Estimated by a model fitted to DFT

diamond-cubic Ge, complex of Be on a lattice site and C on a lattice site
functional: ML-predicted DFT-HSE06
binding energy (positive if they attract) (Be_Ge(-2) + C_Ge(0) → Be_Ge–C_Ge(-2)): 0.05 eV

2H-WS2 [P63/mmc], Lu on W's site next to Nb on W's site
functional: estimated DFT-HSE06
binding energy (positive if they attract) (Fermi level at the valence band's top): -0.2 eV

wurtzite GaN [P63mc], vacancy of N next to interstitial F
functional: ML-DFT-HSE06
binding energy (positive if they attract) (Fermi level at mid-gap): 1.72 eV

HfO2 [Pca21], interstitial Ni next to interstitial O
functional: ML-estimated DFT-HSE06
remark: shallow levels aren't counted
transition level above valence band (-1/-2): 3.54 eV

cubic BN, complex of Be on the B site and Cu on the B site
functional: estimated DFT-HSE06
binding energy (positive if they attract) (Be_B(-1) + Cu_B(+1) + h⁺ → Be_B–Cu_B(+1)): 0.89 eV

cubic diamond (C), complex of O on a lattice site and a F interstitial
functional: ML-predicted DFT-HSE06
remark: shallow levels aren't counted
transition level above valence band (-1/-2): 5.24 eV

SnO [P4/nmm], Ta migration by the interstitial mechanism, tetragonal, charge +5
functional: ML-DFT-r2SCAN
migration barrier: 1.47 eV

zinc-blende GaSb [F-43m], Hf on Ga's site next to Se on Sb's site
functional: ML-predicted DFT-HSE06
remark: shallow levels aren't counted
transition level above valence band (+2/0): 0.5 eV

4H-SiC [#186], complex of Sc on the Si site and a N interstitial
functional: ML-predicted DFT-HSE06
binding energy (positive if they attract) (Sc_Si(0) + N_i(+2) → Sc_Si–N_i(+2)): 1.35 eV

2H-WSe2, complex of Mo on the W site and Ti on the W site
functional: estimated DFT-HSE06
remark: shallow levels aren't counted
transition level above valence band (0/-1): 0.22 eV

InGaZnO4 [#10], complex of Ag on the Zn site and Na on the In site, an ordered alloy
functional: ML-estimated DFT-HSE06
binding energy (positive if they attract) (Fermi level at the valence band's top): 0.27 eV

monoclinic ZrO2 [P21/c], Ca on Zr's site next to Te on O's site
functional: ML-estimated DFT-HSE06
remark: shallow levels aren't counted
transition level above valence band (+6/+4): 0.34 eV

Si3N4 [P63/m], Ta migration by the interstitial mechanism, β-phase, charge +1
functional: estimated DFT-r2SCAN
migration barrier: 0.96 eV

alpha-quartz SiO2 [P3221], Cd on Si's site next to interstitial H
functional: ML-DFT-HSE06
remark: shallow levels aren't counted
transition level above valence band (+1/0): 0.79 eV

beta-Ga2O3, complex of a Cl interstitial and a Na interstitial
functional: estimated DFT-HSE06
binding energy (positive if they attract) (between neutral defects): 1.31 eV

tetragonal SrTiO3 [I4/mcm], F on O's site next to In on Sr's site
functional: surrogate DFT-HSE06
binding energy (positive if they attract) (F_O(+1) + In_Sr(0) → F_O–In_Sr(+1)): -0.06 eV

wurtzite BeO [#186], complex of Mg on the Be site and Sr on the Be site
functional: ML-estimated DFT-HSE06
binding energy (positive if they attract) (Mg_Be(+1) + Sr_Be(+1) → Mg_Be–Sr_Be(+2)): 0.33 eV

molybdenite (MoS2) [#194], complex of F on the S site and a Fe interstitial
functional: ML-estimated DFT-HSE06
remark: shallow levels aren't counted
transition level above valence band (+1/0): 1.08 eV

bixbyite Sc2O3 [#206], Cu_i diffusion, +1 charge state
functional: ML-DFT-r2SCAN
migration barrier: 0.72 eV

HfZrO4 [#7], complex of Ge on the Zr site and La on the Hf site, an ordered alloy
functional: ML-predicted DFT-HSE06
binding energy (positive if they attract) (Ge_Zr(-2) + La_Hf(-1) → Ge_Zr–La_Hf(-3)): -0.02 eV

HfSiO4 [#141], complex of Be on the Si site and F on the O site
functional: ML-predicted DFT-HSE06
binding energy (positive if they attract) (Be_Si(-1) + F_O(+1) → Be_Si–F_O(0)): 1.59 eV

bixbyite Y2O3 [#206], N_i diffusion, -1 charge state
functional: estimated DFT-HSE06
migration barrier: 1.7 eV

zinc-blende GaP [#216], Ge_i diffusion, neutral
functional: ML-predicted DFT-HSE06
migration barrier: 0.82 eV

rhombohedral perovskite LaAlO3, complex of B on the La site and Li on the Al site
functional: ML-predicted DFT-HSE06
binding energy (positive if they attract) (between neutral defects): 1.26 eV